Formula & Functional & Schottky barrier to the conduction band [eV] \\
\hline
Zn(0001)–Pb-terminated PbTiO$_{3}$(100) (tetragonal perovskite type) interface & ML-r2SCAN+rVV10 with HSE06 band edges & 1.26 \\
Sb(0001)–LiYF$_{4}$(101) (scheelite type) interface & ML-r2SCAN+rVV10 with HSE06 band edges & 4.47 \\
Ga(010)–Nb$_{2}$O$_{5}$(100) (B-type pentoxide type) interface & ML-r2SCAN+rVV10 with HSE06 band edges & 0.27 \\
NiAl(110)–Li$_{2}$O(110) (antifluorite type) interface & ML-r2SCAN+rVV10 with HSE06 band edges & 3.27 \\
Zn(0001)–MoO$_{3}$(100) (molybdite type) interface & ML-r2SCAN+rVV10 with HSE06 band edges & 0.44 \\
Cu(111)–YVO$_{4}$(100) (zircon type) interface & ML-r2SCAN+rVV10 with HSE06 band edges & 0.37 \\
Au(111)–SrO-terminated SrTiO$_{3}$(001) (cubic perovskite type) interface & ML-r2SCAN+rVV10 with HSE06 band edges & 2.28 \\
Cd(0001)–GeO$_{2}$(110) (rutile structure) interface & ML-r2SCAN+rVV10 with HSE06 band edges & 0.22 \\